ML-r²SCAN, quasi-harmonic to first order predicts that Li7Nb7WO24 (No. 146) has a r²SCAN orientation-averaged coefficient of linear thermal expansion at room temperature of 11.8 10⁻⁶/K.
ML-r²SCAN predicts that In3Fe2Ni14Ge21 (No. 10) has an average linear thermal expansivity at room temperature of 12.5 10⁻⁶/K.
ML-r²SCAN, quasi-harmonic to first order gives Ti3Zn2In4Ge3 (No. 6) a r²SCAN orientation-averaged coefficient of linear thermal expansion at room temperature of 15.4 10⁻⁶/K.
ML-r²SCAN+rVV10, quasi-harmonic to first order gives HfAs2 (Pnnm) a r²SCAN orientation-averaged coefficient of linear thermal expansion at room temperature of 9.0 10⁻⁶/K.
ML-r²SCAN predicts that TiSb7 (No. 229) has an average linear thermal expansivity at room temperature of 15.0 10⁻⁶/K.
ML-r²SCAN, quasi-harmonic to first order gives Ti3W2C3N2 (No. 194) a r²SCAN orientation-averaged coefficient of linear thermal expansion at room temperature of 5.5 10⁻⁶/K.
ML-r²SCAN predicts that iron digermanide (No. 136) has an average linear thermal expansivity at room temperature of 12.4 10⁻⁶/K.
ML-r²SCAN, quasi-harmonic to first order gives MnIrPtAl (No. 25) a r²SCAN orientation-averaged coefficient of linear thermal expansion at room temperature of 8.9 10⁻⁶/K.
ML-r²SCAN gives ScIn (No. 62) an average linear thermal expansivity at room temperature of 13.0 10⁻⁶/K.
ML-r²SCAN+rVV10, quasi-harmonic to first order gives indium oxyhydroxide (No. 71) a r²SCAN orientation-averaged coefficient of linear thermal expansion at room temperature of 7.4 10⁻⁶/K.
ML-r²SCAN, quasi-harmonic to first order gives HMgF3 (No. 221) a r²SCAN orientation-averaged coefficient of linear thermal expansion at room temperature of 17.2 10⁻⁶/K.
ML-r²SCAN, quasi-harmonic to first order gives Al5Si2Ag6P2Pd8 (P63/mmc) a r²SCAN orientation-averaged coefficient of linear thermal expansion at room temperature of 14.3 10⁻⁶/K.
ML-r²SCAN gives Hf4GaAsN2 (No. 187) an average linear thermal expansivity at room temperature of 7.7 10⁻⁶/K.
ML-r²SCAN gives vanadium monoselenide (No. 194) an average linear thermal expansivity at room temperature of 10.9 10⁻⁶/K.
ML-r²SCAN+rVV10 gives K2PtTe2 (P2/c) an average linear thermal expansivity at room temperature of 19.4 10⁻⁶/K.
ML-r²SCAN predicts that ErGe2Mo14C4 (No. 63) has an average linear thermal expansivity at room temperature of 6.4 10⁻⁶/K.